These calculated values have been blurred a little, so none is exact

With approximate HSE06, we obtain for La occupying one Hf site immediately neighbouring Mg on the Hf sublattice in HfO2 (Pca21) (remark: the host may rearrange around La_Hf–Mg_Hf(+1)) a depth of the +1/0 level below the CBM of 5.56 eV.